Estimates for ideal, clean interfaces

Cu6Sn5(001) [C2/c]/ZnGa2Se4(100) [I-4] interface / ML-predicted r2SCAN+rVV10 (remark: this method failed a lab check: work of separation) / interfacial work of separation: 0.7 J/m^2
Rh(110) [Fm-3m]/Ru4Si3(001) [Pnma] interface / ML-predicted r2SCAN+rVV10 / interfacial work of separation: 4.4 J/m^2